Machine-learning estimates for real and hypothetical materials (not simulated directly)

Pb3PdSr3 (space group C2/m) / ML-r²SCAN / elastic constant (C11): 59 GPa
In2Pt6B (space group Fm-3m) / ML-r²SCAN / absorption of a small sphere in water (400 to 700 nm): 14.4 μm²/μm³
SnCo4Ca2Ge3 (space group P-4m2) / ML-r²SCAN / plasmonic quality −ε1/ε2 at 633 nm: 0.23
Rh4MgSc2P3 (space group P-3m1) / ML-r²SCAN / interband ε2 (1.5 eV): 19.8